Estimates from a network trained on simulations for possibly hypothetical materials (not calculations):

According to ML-HSE06, of the electrons alone, at long wavelengths, cubic Li3AgTa2V2O12 (Pn-3) has an optical refractive index of 2.25.
At the ML-hybrid DFT (HSE06) level, monoclinic Ge2As2S7 (P21/c) shows an optical refractive index of 2.25.
According to ML-DFT (r2SCAN), rhombohedral KRb2MgZrScF12 (R3) has an optical refractive index of 1.439.
According to ML-hybrid DFT (HSE06), orthorhombic copper molybdate (CuMoO4) (Cmcm) has an optical refractive index of 2.00.
According to ML-hybrid DFT (HSE06), tetragonal Mn3VInBiO14 (I-4) has an optical refractive index of 2.40.
At the ML-hybrid DFT (HSE06) level, hexagonal indium phosphite (In2(HPO3)3) (P63/m) shows an optical refractive index of 1.586.
According to ML-hybrid DFT (HSE06), PrYO3 (Pnma) has an optical refractive index of 2.00.
At the ML-hybrid DFT (HSE06) level, orthorhombic Gd3FeO6 (Cmc21) shows an optical refractive index of 2.02.
According to ML-r²SCANh, of the electrons alone, at long wavelengths, orthorhombic Al2Te5 (P21212) has an optical refractive index of 3.15.
At the ML-r²SCAN and HSE06 level, triclinic YBi7Au4O18 (P1) shows an optical refractive index of 2.38.
At the ML-r²SCAN+U and HSE06 level, rhombohedral ZnCu2WO6 (R3) shows an optical refractive index of 2.24.
According to ML-DFT (r2SCAN), monoclinic CaZrGe2O7 (C2) has an optical refractive index of 1.84.
According to ML-r²SCAN+U and HSE06, triclinic Sr9Ta3Mn7S28O4 (P-1) has an optical refractive index of 2.53.
At the ML-hybrid DFT (HSE06) level, orthorhombic Zn2TiO5 (Imm2) shows an optical refractive index of 1.82.
According to ML-DFT (r2SCAN), orthorhombic CaTi2SrO6 (Amm2) has an optical refractive index of 2.22.
At the ML-hybrid DFT (HSE06) level, monoclinic BaAgScSe3 (P21/m) shows an optical refractive index of 2.61.
According to ML-hybrid DFT (HSE06), monoclinic ZnGaPS (Pc) has an optical refractive index of 2.62.
At the ML-hybrid DFT (HSE06) level, SrGe7C9 (P4/nmm) shows an optical refractive index of 2.74.
According to ML-hybrid DFT (HSE06), GaFe2Bi6Sb3O21 (Imma) has an optical refractive index of 2.32.
At the ML-HSE06, on the structure from r²SCAN+U, of the electrons alone, at long wavelengths level, orthorhombic La2ZnO4 (Cmce) shows an optical refractive index of 2.09.
According to ML-hybrid DFT (HSE06), monoclinic K3Mn2F7 (C2) has an optical refractive index of 1.440.
At the ML-HSE06, of the electrons alone, at long wavelengths level, orthorhombic IrTi2O6 (Pbcn) shows an optical refractive index of 2.78.
At the ML-HSE06, on the structure from r²SCAN+U, of the electrons alone, at long wavelengths level, orthorhombic AlVO3 (Pnma) shows an optical refractive index of 2.10.
According to ML-DFT (r2SCAN), Ag2GePbSe3S (P63mc) has an optical refractive index of 3.05.
According to ML-hybrid DFT (HSE06), monoclinic V2TaMoO6 (C2/m) has an optical refractive index of 2.51.
At the ML-hybrid DFT (HSE06) level, Ba2Ti3O8 (P21/c) shows an optical refractive index of 1.99.
At the ML-r²SCAN+U+rVV10 and HSE06 level, Ba3Cr2O5Br2 (I4/mmm) shows an optical refractive index of 2.06.
According to ML-r²SCAN, of the electrons alone, at long wavelengths, rhombohedral NaAuCl4 (R-3) has an optical refractive index of 1.87.
At the ML-HSE06, of the electrons alone, at long wavelengths level, monoclinic PbTi2S6 (C2/m) shows an optical refractive index of 3.27.
According to ML-r²SCAN+U+rVV10 and HSE06, NiSb2S2O4F12 (Pca21) has an optical refractive index of 1.468.
At the ML-r²SCAN+U and HSE06 level, Fe3LaO6 (Pnma) shows an optical refractive index of 2.34.
At the ML-r²SCAN, of the electrons alone, at long wavelengths level, trigonal CaTiGeF2 (P3m1) shows an optical refractive index of 3.71.